All values below are estimates from a machine-learned model of what the named method would give, not calculations or measurements. Some random noise has been added.

In the estimated HSE description of Au on Ge's site next to Y on Ge's site in diamond-cubic Ge (Fd-3m), the binding energy (positive if they attract) (between neutral defects) is 1.0 eV.
This section concerns the Scᵢ–Naᵢ pair in diamond cubic Si, whose E_bind (positive if bound) for neutral pair from neutral constituents in estimated HSE is 0.4 eV.
With estimated r²SCAN, the work of separation for tetragonal zirconia-type HfO₂(101) covered first with C at 4.5 atoms per nm² and then with Ta(110) (remark: not checked against measurements) is 1.27 J/m2.
The complex binding energy (neutral pair from neutral constituents, > 0 is attractive) that estimated HSE assigns to a vacancy of Si next to interstitial Pd in zinc-blende SiGe (F-43m, an ordered alloy) is 2.8 eV.
If you need the work of separation (relaxed separated slabs minus the joined interface, per unit area, with the impurity on its preferred side) for W(110) on HfN(110) with 4.6e14 S atoms per square centimetre where the two meet (remark: not checked against measurements), estimated r²SCAN gives about 1.9 J/m2.
In the estimated r²SCAN description of an overlayer of Nb(110) on TiN(110) with 1/4 ML of Cl at the buried interface (remark: not checked against measurements), the relaxed separation work (lower of the values for leaving the impurity on the film or on the substrate) is about 1.5 J/m2.
Question: For a single Br atom replacing S and a vacancy on the S sublattice side by side in 1L-WS₂, what is the binding energy (cost of moving the two defects far apart, all species neutral) in estimated HSE? Answer: 1.17 eV.
